At the ML-r2SCAN+rVV10 with HSE06 band edges level, Fm-3m Rh(100) on Pa-3 PtP2(100) (remark: this method failed a lab check) shows a hole barrier of 0.67 eV.
According to ML-r2SCAN+rVV10 with HSE06 band edges, Pbam Ru5Si3(100) on Pnma SrSnO3(001) (remark: this method failed a lab check) has a hole barrier of 3.31 eV.
At the ML-r2SCAN+rVV10 with HSE06 band edges level, a film of Ag (110) (Fm3̄m) on MgS (100) (Fm3̄m) (remark: this method failed a lab check) shows a hole barrier of 2.49 eV.
According to ML-r2SCAN+rVV10 with HSE06 band edges, a film of Mn₂Au (001) (I4/mmm) on Fe₃Al₂Si₃ (001) (P1̄) (remark: this method failed a lab check) has a hole barrier of 0.19 eV.
At the ML-r2SCAN+rVV10 with HSE06 band edges level, a film of Be (0001) (P6₃/mmc) on CuAlO₂ (011̄2) (R3̄m) (remark: this method failed a lab check) shows a hole barrier of 1.70 eV.
According to ML-r2SCAN+rVV10 with HSE06 band edges, a film of In (101) (I4/mmm) on SrSiO₃ (111̄) (C2/c) (remark: this method failed a lab check) has a hole barrier of 4.63 eV.
At the ML-r2SCAN+rVV10 with HSE06 band edges level, a film of CuSe₂ (010) (Pnnm) on YScO₃ (110) (Pnma) (remark: this method failed a lab check) shows a hole barrier of 1.99 eV.
At the ML-r2SCAN+rVV10 with HSE06 band edges level, Cmcm ZrGe2(001) on F-43m GaSb(111)A, fit 3 (remark: this method failed a lab check) shows a hole barrier of 0.05 eV.
According to ML-r2SCAN+rVV10 with HSE06 band edges, a film of LaPd₃ (110) (Pm3̄m) on SiC₂N₄ (110) (Pn3̄m) (remark: this method failed a lab check) has a hole barrier of 2.95 eV.
According to ML-r2SCAN+rVV10 with HSE06 band edges, a film of Ti (101̄0) (P6₃/mmc) on TiO₂ (110) (P4₂/mnm), coincidence cell 2 (remark: this method failed a lab check) has a hole barrier of 2.99 eV.
According to ML-r2SCAN+rVV10 with HSE06 band edges, a film of YGa₂ (101̄1) (P6/mmm) on Cu₂ZnSiS₄ (110) (Pmn2₁) (remark: this method failed a lab check) has a hole barrier of 1.40 eV.
At the ML-r2SCAN+rVV10 with HSE06 band edges level, a film of TiAl (110) (P4/mmm) on KF (100) (Fm3̄m) (remark: this method failed a lab check) shows a hole barrier of 7.06 eV.
According to ML-r2SCAN+rVV10 with HSE06 band edges, a film of MoTe₂ (001) (P2₁/m) on BaSnO₃ (100) (Pm3̄m) (remark: this method failed a lab check) has a hole barrier of 1.70 eV.
According to ML-r2SCAN+rVV10 with HSE06 band edges, P4/mmm NbRu(101) on R3m CsGeI3(11-20), fit 2 (remark: this method failed a lab check) has a hole barrier of 0.07 eV.
At the ML-r2SCAN+rVV10 with HSE06 band edges level, a film of SrMg (100) (Pm3̄m) on Al₂TiO₅ (010) (Cmcm) (remark: this method failed a lab check) shows a hole barrier of 4.35 eV.
According to ML-r2SCAN+rVV10 with HSE06 band edges, a film of CoSi₂ (111) (Fm3̄m) on AlSb (111)B (F4̄3m), coincidence cell 2 (remark: this method failed a lab check) has a hole barrier of 0.49 eV.
At the ML-r2SCAN+rVV10 with HSE06 band edges level, a film of NiAl (110) (Pm3̄m) on Si (100) (Fd3̄m), coincidence cell 4 (remark: this method failed a lab check) shows a hole barrier of 0.60 eV.
At the ML-r2SCAN+rVV10 with HSE06 band edges level, a film of La (111) (Fm3̄m) on WSe₂ (0001) (P6₃/mmc), coincidence cell 2 (remark: this method failed a lab check) shows a hole barrier of 0.91 eV.
At the ML-r2SCAN+rVV10 with HSE06 band edges level, a film of LaSb (100) (Fm3̄m) on Sc₄C₃ (100) (I4̄3d) (remark: this method failed a lab check) shows a hole barrier of 0.06 eV.
According to ML-r2SCAN+rVV10 with HSE06 band edges, a film of Zr (0001) (P6₃/mmc) on HgBi₂Nb₂O₉ (110) (Cmc2₁) (remark: this method failed a lab check) has a hole barrier of 3.02 eV.
At the ML-r2SCAN+rVV10 with HSE06 band edges level, a film of Pt₂Si₃ (0001) (P6₃/mmc) on AgInSe₂ (110) (I4̄2d) (remark: this method failed a lab check) shows a hole barrier of 0.94 eV.
At the ML-r2SCAN+rVV10 with HSE06 band edges level, a film of Yb (110) (Fm3̄m) on C (111) (Fd3̄m), coincidence cell 2 (remark: this method failed a lab check) shows a hole barrier of 1.23 eV.
According to ML-r2SCAN+rVV10 with HSE06 band edges, a film of Ti₃O (0001) (P3̄1c) on Ag₂SiS₃ (001) (P2₁/c) (remark: this method failed a lab check) has a hole barrier of 1.81 eV.
At the ML-r2SCAN+rVV10 with HSE06 band edges level, a film of MoO₂ (101̄) (P2₁/c) on SrF₂ (111) (Fm3̄m) (remark: this method failed a lab check) shows a hole barrier of 5.50 eV.